These calculated values have been blurred a little, so none is exact

{"formula": "rutile SnO2", "case": "vacancy on the O sublattice paired with the N_O substitutional defect at nearest-neighbour distance", "xc": "approximate HSE06", "remark": "N_O–v_O(+6) may not be converged; the host may rearrange around N_O–v_O(+6)", "ε(+6/+2) referenced to the valence band edge [eV]": 0.48}